{"formula": "GeF4", "sg": "Fdd2", "xc": "ML-r2SCAN and HSE06", "size of hydrostatic d [pC/N]": 6.73}